Estimated by a model fitted to DFT

surrogate DFT-r2SCAN predicts that interstitial Zr diffusion in rhombohedral YOF (q = +1) has a migration barrier of 1.7 eV. ML-DFT-HSE06 predicts that N on O's site next to Zn on La's site in rhombohedral LaAlO3 [R-3c] has a complex binding energy (neutral defects, positive if bound) of 1.54 eV. ML-predicted DFT-r2SCAN gives vacancy-mediated I diffusion on the O sublattice in garnet Y3Al5O12 (q = +1) a migration barrier of 3.74 eV. ML-DFT-r2SCAN predicts that interstitial vanadium diffusion in 3C-SiC (q = +3) has a migration barrier of 3.01 eV. ML-predicted DFT-HSE06 gives the K_In–Ge_In pair in InGaZnO4 [P2/m, No. 10] (ordered alloy phase) a complex binding energy (Ge_In^{+} + K_In^{0} -> (Ge_In–K_In)^{+}, positive if bound) of 0.63 eV. surrogate DFT-HSE06 gives vacancy-mediated Cd diffusion on the Si sublattice in diamond-cubic Si (q = +1) a migration barrier of 1.68 eV. ML-estimated DFT-r2SCAN gives interstitial Ru diffusion in zinc-blende BN (q = 0) a migration barrier of 1.96 eV. ML-estimated DFT-HSE06 gives the Zn_i–Cl_O pair in wurtzite ZnO (remark: shallow levels aren't counted) a (3+/+) transition level below the conduction band of 0.22 eV.